Machine-learning estimates for materials that may not exist (not simulated directly).

When amorphous Al62Ga33Zr5 oxide is calculated with ML-r2SCAN+rVV10 (remark: a learned potential made the glass), the elastic modulus is 143 GPa.
We ran ML-r2SCAN+rVV10 on amorphous Ti44In41Sn15 oxide (remark: a learned potential made the glass) and found that its elastic modulus is 116 GPa.
When amorphous Mg51Si49 oxynitride with 56% N is calculated with ML-r2SCAN+rVV10 (remark: a learned potential made the glass), the elastic modulus is 157 GPa.
We ran ML-r2SCAN+rVV10 on non-crystalline Ge0.4As0.26Te0.26Se0.08 (remark: a learned potential made the glass) and found that its elastic modulus is 32.6 GPa.